According to ML-DFT (r2SCAN), glassy germanium aluminum titanium oxide (Ge0.57Al0.38Ti0.05O1.81) (remark: a learned potential made the glass) has an energy of formation of -2.5 eV/atom.